ML estimates for real and hypothetical materials.

According to ML-r²SCAN+rVV10, cubic aluminum phosphide (110) grown on defect chalcopyrite zinc indium telluride (001), coincidence cell 2 has an interfacial dipole shift of 0.35 eV.
At the ML-r²SCAN+rVV10 level, P21 HfZrO4(001) [ferroelectric hafnia (100)] on Cmc21 Rb2S3(010) shows an interfacial dipole shift of 2.04 eV.
According to ML-r²SCAN+rVV10, zinc-blende zinc telluride (110) grown on α-SeO2(100) has an interfacial dipole shift of 0.13 eV.
At the ML-r²SCAN+rVV10 level, trigonal BaMg2Sb2(10-11) grown on tetragonal hafnium oxide (100) shows an interfacial dipole shift of 0.56 eV.
At the ML-r²SCAN+rVV10 level, cubic gallium antimonide (110) grown on orthorhombic AlInN2(110) [wurtzite (10-10)] shows an interfacial dipole shift of 0.51 eV.
According to ML-r²SCAN+rVV10, wurtz-kesterite Ag2ZnSiS4(010) grown on trigonal MgBe2N2(0001) has an interfacial dipole shift of 0.96 eV.
According to ML-r²SCAN+rVV10, C-type praseodymium(III) oxide (110) grown on orthorhombic KAs(001) has an interfacial dipole shift of 0.34 eV.
According to ML-r²SCAN+rVV10, tetragonal Ba4Sb2O(101) grown on tetragonal bismuth oxytelluride (103) has an interfacial dipole shift of -1.86 eV.
At the ML-r²SCAN+rVV10 level, rhombohedral bismuth(01-12) grown on tetragonal CZTSe(100) shows an interfacial dipole shift of -0.90 eV.
According to ML-r²SCAN+rVV10, tetragonal Hf3Si2(110) grown on rhombohedral lanthanum aluminate (01-12) has an interfacial dipole shift of 2.49 eV.
At the ML-r²SCAN+rVV10 level, P63/mmc YCuO2(11-22) on Fm-3m MgO(100), fit 2 shows an interfacial dipole shift of 0.38 eV.
At the ML-r²SCAN+rVV10 level, L12 VRh3(111) grown on tetragonal Si3Ge(112) [diamond structure (110)] shows an interfacial dipole shift of 0.29 eV.